Predictions of a model fitted to DFT.

At the ML-HSE06 level, CeCsLiTe3 (P21/m) shows an estimated bandgap of 1.32 eV. According to ML-G0W0 with spin-orbit coupling, Er2Zn6HgP8 (C2) (remark: 4f levels left out) has an estimated bandgap of 1.02 eV. According to ML-HSE06, Bi12Cl4I2O45Ta8V4 (Pna21) has an estimated bandgap of 2.67 eV. According to ML-HSE06, Ba2Rb2S6U (C2/m) has an estimated bandgap of 2.36 eV.